- Nb3Te4 (10-10)/tetragonal PbTiO3 (100): ML-r2SCAN+rVV10 with HSE06 band edges (remark: this method failed a lab check) n-type SBH 0.39 eV